Rough figures, taken from calculations and perturbed at random

According to approximate HSE06, the Hf–N complex (Hf_Zr–N_O) in monoclinic ZrO2 has a trap depth Ec − Et (4+/2+) of 3.9 eV.
At the approximate HSE06 level, the In–Sn complex (In_Si–Sn_Si) in c-Si shows a trap depth Ec − Et (0/1−) of 0.81 eV.
At the approximate HSE06 level, the Ge–N complex (Ge_La–N_O) in hexagonal La2O3 shows a trap depth Ec − Et (2+/0) of 3.52 eV.
According to approximate HSE06, the Ga–Ga complex (Ga_Si–Ga_Si) in zinc-blende SiGe (an ordered alloy) has a trap depth Ec − Et (1−/2−) of 1.23 eV.
At the approximate HSE06 level, the Y–O complex (Y_Al–O_i) in α-Al2O3 (remark: Y_Al–O_i(-2) is lower with its parts further apart) shows a trap depth Ec − Et (0/2−) of 4.45 eV.
At the approximate HSE06 level, the P–S complex (P_In–S_P) in zinc-blende InP (F-43m) (remark: at or just beyond a band edge in HSE06) shows a trap depth Ec − Et (2+/1+) of 1.28 eV.
According to approximate HSE06, an oxygen–titanium divacancy (V_O–V_Ti) in antiferrodistortive SrTiO3 (remark: sensitive to the host's soft mode; the perfect host can distort, which the reference lacks; the host may rearrange around v_O–v_Ti(+1)) has a trap depth Ec − Et (1+/2−) of 1.58 eV.
According to approximate HSE06, the Sb–vacancy complex (Sb_Ge–V_Ge) in rutile GeO2 (P42/mnm) (remark: the host may rearrange around Sb_Ge–v_Ge(0)) has a trap depth Ec − Et (0/2−) of 1.91 eV.
According to approximate HSE06, the N–Nb complex (N_S–Nb_W) in 2H-WS2 has a trap depth Ec − Et (1−/2−) of 0.4 eV.
According to approximate HSE06, the Na–P complex (Na_Cd–P_Te) in zinc-blende CdTe (F-43m) has a trap depth Ec − Et (1−/2−) of 0.59 eV.
According to approximate HSE06, the Ge–N complex (Ge_Y–N_O) in cubic Y2O3 has a trap depth Ec − Et (3+/1+) of 3.92 eV.
At the approximate HSE06 level, the As–F complex (As_N–F_N) in wurtzite GaN (P63mc) shows a trap depth Ec − Et (2+/0) of 1.38 eV.